Approximate values: calculated results with some random noise added.

If approximate r2SCAN is used for a nearest-neighbor N_O–Ca_Y pair in C-type Y2O3, the resulting metastable (0/+) defect level above the top of the valence band is about 1.39 eV.
In approximate HSE06, the metastable (+/2+) defect level above the top of the valence band associated with a nearest-neighbor Vac_Al–Mg_Al pair in wurtzite AlN (remark: Mg_Al–v_Al(+2) can rearrange into a lower defect; the host may rearrange around Mg_Al–v_Al(+2); Mg_Al–v_Al can rearrange into a lower defect) is about 0.77 eV.
Question: For a nearest-neighbor Si_Zr–Ca_Zr pair in baddeleyite (ZrO2) (remark: the host may rearrange around Ca_Zr–Si_Zr(0)), what is the metastable (-/0) defect level above the top of the valence band in approximate HSE06? Answer: about 2.2 eV.
The short answer is that the approximate HSE06 metastable (0/+) defect level above the top of the valence band for the Vac_P defect in zincblende GaP (remark: v_P can rearrange into a lower defect) is about 1.77 eV.
Using approximate r2SCAN, we find that the metastable (3+/4+) defect level above the top of the valence band for a nearest-neighbor W_Hf–N_O pair in HfZrO4 (Pc, alloy with ordered site occupancy) (remark: a level of N_O–W_Hf may be missing) is 0.9 eV.
The approximate r2SCAN result for the metastable (2-/-) defect level above the top of the valence band of a nearest-neighbor Vac_O–La_Hf pair in polar orthorhombic HfO2 (Pca2_1) is about 4.63 eV.
[approximate r2SCAN] The metastable (+/2+) defect level above the top of the valence band for O on P's site next to S on P's site in zinc-blende GaP (F-43m) is about 0.68 eV.
The approximate HSE06 data give the metastable (-/0) defect level above the top of the valence band for the Vac_Ti defect in tetragonal SrTiO3 (I4/mcm) (remark: sensitive to the host's soft mode; the perfect host can distort, which the reference lacks; the host may rearrange around v_Ti(0); v_Ti can rearrange into a lower defect) as 1.66 eV.
If approximate PBE0 is used for a nearest-neighbor Sc_Hf–Ba_Hf pair in m-HfO2, the resulting metastable (3-/2-) defect level above the top of the valence band is 2.98 eV.
